# Machine-learning estimates for real and hypothetical materials (not first-principles results)

ML-HSE06 gives LiDyS2 (R-3m) (remark: 4f levels left out) an estimated least direct gap of 3.94 eV.